Estimates for ideal, clean interfaces

When TiRe(111) deposited on Ir3Si4(100) is calculated with estimated r²SCAN+rVV10, the work of separation per unit area is 5.18 J m-2. When ScSi(010) deposited on RbTbSe2(10-11) is calculated with estimated r²SCAN+rVV10 (remark: this method failed a lab check: work of separation), the work of separation per unit area is 0.68 J m-2. We ran estimated r²SCAN+rVV10 on BaSnO3(110) deposited on Co3O4(100) and found that its work of separation per unit area is 1.8 J m-2. We ran estimated r²SCAN+rVV10 on Cu(111) deposited on cubic CdSe(110) (remark: this method failed a lab check: work of separation) and found that its work of separation per unit area is 1.18 J m-2. We ran estimated r²SCAN+rVV10 on Pd3Sn(110) deposited on NaErS2(10-11) (remark: this method failed a lab check: work of separation) and found that its work of separation per unit area is 1.32 J m-2. When La10Si8O3(10-10) deposited on BaMg2As2(10-11) is calculated with estimated r²SCAN+rVV10 (remark: this method failed a lab check: work of separation), the work of separation per unit area is 1.06 J m-2. When NbGa3(101) deposited on Nb3Au(100) is calculated with estimated r²SCAN+rVV10, the work of separation per unit area is 3.76 J m-2. We ran estimated r²SCAN+rVV10 on W2C(010) deposited on CaAg(010) and found that its work of separation per unit area is 2.39 J m-2. We ran estimated r²SCAN+rVV10 on Cu2SnS3(010) deposited on SrCN2(01-12) and found that its work of separation per unit area is 1.01 J m-2. When Ag(001) on Ti-ended Ti5Si3(10−11) (Mn5Si3 structure) is calculated with estimated r²SCAN+rVV10 (remark: this method has passed no lab check, and failed one on pairs that react), the interface separation energy is 2.67 J m-2. When CuSe2(010) deposited on Mo2N(001) is calculated with estimated r²SCAN+rVV10, the work of separation per unit area is 2.23 J m-2. When HfB12(100) deposited on MgSe(100) is calculated with estimated r²SCAN+rVV10 (remark: this method failed a lab check: work of separation), the work of separation per unit area is 0.96 J m-2.